Surrogate-model predictions for known or invented materials

According to ML-r2SCAN+rVV10, Ba4Sr2Bi5Ir4 [#216] has a σ_abs/V for a small spherical nanoparticle in water at λ = 700–1350 nm of 6.85 μm²/μm³.

At the ML-r²SCAN level, YAgZn [#189] shows a σ_abs/V for a small spherical nanoparticle in water at λ = 700–1350 nm of 6.36 μm²/μm³.

At the ML-r²SCAN level, ZrSiN [#129] shows a σ_abs/V for a small spherical nanoparticle in water at λ = 700–1350 nm of 6.73 μm²/μm³.

According to ML-r²SCAN, Y5Co6Sn6IrAu6 [P-62m] has a σ_abs/V for a small spherical nanoparticle in water at λ = 700–1350 nm of 4.98 μm²/μm³.

At the ML-r²SCAN level, MgPd4Bi [C2/m] shows a σ_abs/V for a small spherical nanoparticle in water at λ = 700–1350 nm of 4.82 μm²/μm³.

According to ML-r²SCAN, In11Mo [#191] has a σ_abs/V for a small spherical nanoparticle in water at λ = 700–1350 nm of 2.33 μm²/μm³.

According to ML-r²SCAN, Ca3Mg2Ni4 [#12] has a σ_abs/V for a small spherical nanoparticle in water at λ = 700–1350 nm of 6.86 μm²/μm³.

At the ML-r²SCAN level, Gd3Y6Al2 [#229] shows a σ_abs/V for a small spherical nanoparticle in water at λ = 700–1350 nm of 5.61 μm²/μm³.

According to ML-r2SCAN+rVV10, TaVTe4 [#10] has a σ_abs/V for a small spherical nanoparticle in water at λ = 700–1350 nm of 6.25 μm²/μm³.

According to ML-r²SCAN, BaPb2Ge [#129] has a σ_abs/V for a small spherical nanoparticle in water at λ = 700–1350 nm of 4.95 μm²/μm³.

According to ML-r²SCAN, Ca2PdZn7 [#191] has a σ_abs/V for a small spherical nanoparticle in water at λ = 700–1350 nm of 2.61 μm²/μm³.

At the ML-r²SCAN level, La2CoY2 [C2/m] shows a σ_abs/V for a small spherical nanoparticle in water at λ = 700–1350 nm of 5.44 μm²/μm³.

According to ML-r²SCAN, HfCaSb [Pnma] has a σ_abs/V for a small spherical nanoparticle in water at λ = 700–1350 nm of 6.45 μm²/μm³.

At the ML-r²SCAN level, Ba2TaIr4Ge3 [#115] shows a σ_abs/V for a small spherical nanoparticle in water at λ = 700–1350 nm of 5.82 μm²/μm³.

According to ML-r²SCAN, Mg5W2 [P63/mmc] has a σ_abs/V for a small spherical nanoparticle in water at λ = 700–1350 nm of 3.70 μm²/μm³.

According to ML-r²SCAN, Ti2IrPd3In2 [#156] has a σ_abs/V for a small spherical nanoparticle in water at λ = 700–1350 nm of 5.39 μm²/μm³.

At the ML-r²SCAN level, C4Pd2N [#227] shows a σ_abs/V for a small spherical nanoparticle in water at λ = 700–1350 nm of 9.3 μm²/μm³.

At the ML-r²SCAN level, CuZrMnS4 [#74] shows a σ_abs/V for a small spherical nanoparticle in water at λ = 700–1350 nm of 5.78 μm²/μm³.

At the ML-r²SCAN level, Ba3In2Ta2 [C2/m] shows a σ_abs/V for a small spherical nanoparticle in water at λ = 700–1350 nm of 6.31 μm²/μm³.

According to ML-r²SCAN, CaAuO2 [#65] has a σ_abs/V for a small spherical nanoparticle in water at λ = 700–1350 nm of 7.32 μm²/μm³.

According to ML-r²SCAN, Y8In2CuRhC4 [#187] has a σ_abs/V for a small spherical nanoparticle in water at λ = 700–1350 nm of 6.35 μm²/μm³.

At the ML-r²SCAN level, Sc6Mg2GaN [#225] shows a σ_abs/V for a small spherical nanoparticle in water at λ = 700–1350 nm of 5.46 μm²/μm³.

At the ML-r²SCAN level, AlRh5Tl4 [#217] shows a σ_abs/V for a small spherical nanoparticle in water at λ = 700–1350 nm of 4.91 μm²/μm³.

At the ML-r²SCAN level, Al2In6Ga [#2] shows a σ_abs/V for a small spherical nanoparticle in water at λ = 700–1350 nm of 1.10 μm²/μm³.